# Approximate values from a learned model for real and hypothetical materials

| compound | space group | method | remark | result |
|---|---|---|---|---|
| Ag<sub>2</sub>PdPtCl<sub>8</sub> | P2<sub>1</sub>/c | ML-r²SCAN+rVV10 | - | conduction-band effective mass 3 mₑ |
| Cu3Au(111) on GeO2(0001) (quartz structure) | - | ML-r²SCAN+rVV10 with HSE06 band edges | - | Schottky barrier to the conduction band 0.5 eV |
| Sc<sub>5</sub>Pb<sub>2</sub>Te<sub>2</sub> (10-10) | R-3m | an ML model of the study of adsorption in HSE06+D4 (starting from r²SCAN's structures) | - | energy of adsorption of CO from the D4-corrected HSE06 hybrid functional -2.4 eV |
| Al<sub>0.125</sub>Ga<sub>0.875</sub>As/aluminum arsenide heterostructure, coherently strained to (001)-oriented GaSb | - | ML-HSE06 with spin–orbit coupling | this method failed a lab check | VBO (Al<sub>0.125</sub>Ga<sub>0.875</sub>As relative to AlAs) 0.5 eV |
| tetragonal niobium phosphide (001)/tetragonal lanthanum oxytelluride (101) interface | - | ML-r²SCAN+rVV10 with HSE06 band edges | this method failed a lab check | Schottky barrier to the conduction band 0.7 eV |
| glassy Ge–As–S (18 at.% Ge, 42 at.% As and 40 at.% S) | - | ML-r²SCAN with HSE06's shift | a learned potential made the glass; this method failed a lab check | predicted Tauc gap 1.5 eV |
| orthorhombic zirconium monosilicide (010)/cuprite cuprous oxide (111) interface | - | ML-r²SCAN+rVV10 with HSE06 band edges | this method failed a lab check | Schottky barrier to the conduction band 0.8 eV |
| In0.1875Ga0.8125N/In0.125Al0.875N on ZnO(0001) | - | ML-HSE06 with spin–orbit coupling | this method failed a lab check | VBO (In<sub>0.1875</sub>Ga<sub>0.8125</sub>N relative to In<sub>0.125</sub>Al<sub>0.875</sub>N) 0.5 eV |
| LaRh5As2 | Cmm2 | ML-DFT-r2SCAN | - | elastic shear modulus 62 GPa |
| Er4GaTe3 | P2/c | ML-r²SCAN+rVV10 | 4f levels left out | predicted energy band gap 0.0 eV |
| Hf2Ga3 on Si(001), with segregated S | - | ML-DFT-r2SCAN | - | interfacial energy 0.7 J/m2 |
| BaPt<sub>5</sub>Sn<sub>2</sub> (103) | Immm | ML-DFT-r2SCAN | - | surface energy σ 0.9 J/m2 |
| potassium tantalate (110) (cubic perovskite structure)–cobalt aluminide (110) interface | - | ML-r²SCAN+rVV10 with HSE06 band edges | - | Schottky barrier to the conduction band -0.3 eV |
| MnP<sub>2</sub>Te<sub>4</sub> | C2/m | ML-DFT-r2SCAN | - | B<sub>0</sub> 21 GPa |
| amorphous La47Si33Ta20 oxide | - | ML-DFT-r2SCAN | a learned potential made the glass | formation energy E<sub>f</sub> -3.4 eV atom⁻¹ |
| glassy Si<sub>0.5</sub>Al<sub>0.41</sub>Mg<sub>0.09</sub>O<sub>x</sub> | - | ML-DFT-r2SCAN | a learned potential made the glass | dielectric constant κ (static) 5.9 |